{"formula": "Cu7Ir", "sg": "Im-3m", "xc": "ML-GGA-PBEsol", "resistivity ρ at 300 K [uOhm cm]": 6.0}
{"formula": "ScMnC2", "sg": "I-4m2", "xc": "ML-r²SCAN", "resistivity ρ at 300 K [uOhm cm]": 49}
{"formula": "Li2NdAuBi", "sg": "#129", "xc": "ML-r²SCAN", "resistivity ρ at 300 K [uOhm cm]": 44.7}
{"formula": "CuSe2", "sg": "Pnnm", "xc": "ML-r²SCAN", "resistivity ρ at 300 K [uOhm cm]": 30.3}
{"formula": "RhW", "sg": "#38", "xc": "ML-PBEsol + spin-orbit coupling", "resistivity ρ at 300 K [uOhm cm]": 15.7}
{"formula": "Au5ZnIn", "sg": "Cmcm", "xc": "ML-r²SCAN", "resistivity ρ at 300 K [uOhm cm]": 12.7}
{"formula": "MgCuSn", "sg": "Pnma", "xc": "ML-r²SCAN", "resistivity ρ at 300 K [uOhm cm]": 11.7}
{"formula": "AlMoS2", "sg": "#59", "xc": "ML-r²SCAN", "resistivity ρ at 300 K [uOhm cm]": 47}
{"formula": "Ag4SnSe4", "sg": "#63", "xc": "ML-r²SCAN", "resistivity ρ at 300 K [uOhm cm]": 91}
{"formula": "Ni2Be3Sn", "sg": "#160", "xc": "ML-r²SCAN", "resistivity ρ at 300 K [uOhm cm]": 20.5}
{"formula": "Ca2Li6P5", "sg": "#139", "xc": "ML-r²SCAN", "resistivity ρ at 300 K [uOhm cm]": 43.1}
{"formula": "Au5CdP", "sg": "#123", "xc": "ML-r²SCAN", "resistivity ρ at 300 K [uOhm cm]": 15.1}
{"formula": "ErFe4C", "sg": "#191", "xc": "ML-GGA-PBEsol", "resistivity ρ at 300 K [uOhm cm]": 48}
{"formula": "ScTi8B18", "sg": "#191", "xc": "ML-GGA-PBEsol", "resistivity ρ at 300 K [uOhm cm]": 7.0}
{"formula": "PdSe2", "sg": "#164", "xc": "ML-r²SCAN", "resistivity ρ at 300 K [uOhm cm]": 32.2}
{"formula": "Y4CuSn8", "sg": "#25", "xc": "ML-GGA-PBEsol", "resistivity ρ at 300 K [uOhm cm]": 27.6}
{"formula": "Y3CuAl3Si2", "sg": "#189", "xc": "ML-GGA-PBEsol", "resistivity ρ at 300 K [uOhm cm]": 36.2}
{"formula": "Ti2CdSi2Ni2Bi2", "sg": "#59", "xc": "ML-r²SCAN", "resistivity ρ at 300 K [uOhm cm]": 37.5}
{"formula": "YCo3P2", "sg": "#59", "xc": "ML-GGA-PBEsol", "resistivity ρ at 300 K [uOhm cm]": 62}
{"formula": "LaMg9Al24Ge", "sg": "#47", "xc": "ML-r²SCAN", "resistivity ρ at 300 K [uOhm cm]": 13.0}
{"formula": "ScMn4CoSi3", "sg": "#59", "xc": "ML-r²SCAN", "resistivity ρ at 300 K [uOhm cm]": 98}
{"formula": "Ho5PdSb2", "sg": "#62", "xc": "ML-r²SCAN", "resistivity ρ at 300 K [uOhm cm]": 136}
{"formula": "Zr4RhPd", "sg": "#10", "xc": "ML-PBEsol + spin-orbit coupling", "resistivity ρ at 300 K [uOhm cm]": 40.2}
{"formula": "Cr3FeGe2B2", "sg": "#12", "xc": "ML-r²SCAN", "resistivity ρ at 300 K [uOhm cm]": 72}